Neural-network predictions for materials that may not exist (not first-principles results)

* amorphous Al68Mg27Si5 oxide: ML-r2SCAN+rVV10 (remark: a learned potential made the glass) density 3.0 g/cm³